Properties predicted by machine learning for known or invented materials.

Compound  Symmetry  System  Method  Remark  Formation energy with Fermi level at valence band top (charge 0) [eV]
chalcopyrite BeGeN$_2$  -  interstitial N, growth conditions most conducive to defect formation  ML-r2SCAN with HSE06 band edges  further charges may be stable  5.89
Li2V4O11  R-3c  V vacancy, in the growth that favours it most  ML-r2SCAN with HSE06 band edges  further charges may be stable  5.46
Sr$_4$RhTaO$_8$  Cmmm, orthorhombic  substitutional N impurity at the O site, growth conditions most conducive to defect formation  ML-r2SCAN with HSE06 band edges  further charges may be stable  2.83
CdCu$_4$HgGe$_2$Te$_8$  I-42m, tetragonal  substitutional Al impurity at the Cd site, growth conditions most conducive to defect formation  ML-r2SCAN+rVV10 with HSE06 band edges  further charges may be stable  0.57
GaSe$_2$  P1, triclinic  substitutional As impurity at the Se site, growth conditions most conducive to defect formation  ML-r2SCAN+rVV10 with HSE06 band edges  further charges may be stable  1.00
Ti$_2$Ni$_2$GaSb  I-42d, tetragonal  substitutional P impurity at the Sb site, growth conditions most conducive to defect formation  ML-r2SCAN with HSE06 band edges  further charges may be stable  0.58
Ti2SiO6  C2/c  Ti on Si's site, in the growth that favours it most  ML-r2SCAN with HSE06 band edges  further charges may be stable  0.64
Ba$_2$GeP$_2$  P2$_1$/c, monoclinic  P antisite on the Ge site, growth conditions most conducive to defect formation  ML-r2SCAN+rVV10 with HSE06 band edges  further charges may be stable  0.84